ML-r2SCAN with HSE06 band edges gives the point defect V_Ca in Ca2Nb2O7 (space group No. 12) (at the allowed chemical potentials that minimize its formation energy) (remark: further charges may be stable) a formation energy (charge -1, Fermi level at VBM) of 6.10 eV.
ML-r2SCAN with HSE06 band edges predicts that interstitial H in LaNb7O12 (space group P21/c) (in the growth that favours it most) (remark: further charges may be stable) has a formation energy (charge -1, Fermi level at VBM) of 2.37 eV.